Task: estimate the ML-r2SCAN+U result for V6OF11 [Cm].
Answer: calculated density 4.00 g/cm3

Task: estimate the ML-r2SCAN+rVV10 result for LaBiSrO4 [P-421m].
Answer: calculated density 6.91 g/cm3

Task: estimate the ML-r2SCAN+U result for CrGeWO6 [P42nm].
Answer: calculated density 7.45 g/cm3

Task: estimate the ML-HSE06+D3 result for Cs<sub>2</sub>MgGeSe<sub>4</sub> [I-42m, no. 121].
Answer: calculated density 4.59 g/cm3

Q: What does ML-r2SCAN+rVV10 give for TlPm<sub>3</sub>Te<sub>2</sub> [C2/c, no. 15]?
A: The calculated density is 7.92 g/cm3.

Task: estimate the ML-DFT-r2SCAN result for Sc<sub>3</sub>WFe<sub>5</sub> [Imma, no. 74].
Answer: calculated density 7.20 g/cm3

Task: estimate the ML-r2SCAN+rVV10 result for C<sub>6</sub>H<sub>5</sub>CuAlS [Cmce, no. 64].
Answer: calculated density 2.09 g/cm3

Q: What does ML-r2SCAN+rVV10 give for AgNaIn<sub>2</sub>Cl<sub>8</sub> [I-4, no. 82]?
A: The calculated density is 3.43 g/cm3.